Sr6Ru2Al (space group Immm); ML-r²SCAN; real dielectric function ε_1(633 nm): -2
PtRu3Pd64Sc8 (space group I4mm); ML-r²SCAN; real dielectric function ε_1(633 nm): -9
InNiZr2 (space group I4mm); ML-r²SCAN; real dielectric function ε_1(633 nm): 3
Bi2PtEu (space group P4/nmm); ML-r2SCAN+rVV10; real dielectric function ε_1(633 nm): -6
Bi3Sr12SbN3O (space group Cccm); ML-r2SCAN+rVV10; real dielectric function ε_1(633 nm): 9
In4AgPo8 (space group R3m); ML-r2SCAN+rVV10; real dielectric function ε_1(633 nm): 7
PdIn2La4N (space group Pmmn); ML-r2SCAN+rVV10; real dielectric function ε_1(633 nm): 0
Al2Ga2Ca (space group Amm2); ML-r²SCAN; real dielectric function ε_1(633 nm): 2
Ca2InHfAs4 (space group P-1); ML-r²SCAN; real dielectric function ε_1(633 nm): 6
VRuHfO (space group P4/nmm); ML-r²SCAN; real dielectric function ε_1(633 nm): 6
Y3La9Sb3As5S4 (space group Immm); ML-r2SCAN+rVV10; real dielectric function ε_1(633 nm): 8
Ru2AuSi2 (space group Fddd); ML-r²SCAN; real dielectric function ε_1(633 nm): 7
PtGa2In2La2Ba (space group Pc); ML-r²SCAN; real dielectric function ε_1(633 nm): -1
Sc3HfTaSnB8Sb (space group P3m1); ML-r²SCAN; real dielectric function ε_1(633 nm): 3
Rh2Hf7B11 (space group P-3m1); ML-r²SCAN; real dielectric function ε_1(633 nm): 2
AuPt3Ni4Al4 (space group Pmmn); ML-r²SCAN; real dielectric function ε_1(633 nm): -6
Al8Rh2W (space group Immm); ML-r²SCAN; real dielectric function ε_1(633 nm): 12
Ga2Ca2PdLa (space group P-3m1); ML-r²SCAN; real dielectric function ε_1(633 nm): -5
IrCu3V5Sc4Hf (space group R-3m); ML-r²SCAN; real dielectric function ε_1(633 nm): -2
Ru2InNb (space group P4/mmm); ML-r²SCAN; real dielectric function ε_1(633 nm): 20
Ga5IrSc2 (space group I4/mmm); ML-r²SCAN; real dielectric function ε_1(633 nm): -5
MnMoWFe (space group F-43m); ML-r²SCAN; real dielectric function ε_1(633 nm): 4
PtAg8Zn3La5 (space group I4); ML-r²SCAN; real dielectric function ε_1(633 nm): -8
Rh6Se5Ga (space group P2/m); ML-r²SCAN; real dielectric function ε_1(633 nm): 5